# Properties predicted by machine learning for possibly hypothetical materials (not simulated directly)

At the ML-HSE06 hybrid DFT level, K8Pb3HgCl16 [C2/m] shows a predicted band gap of 3.77 eV.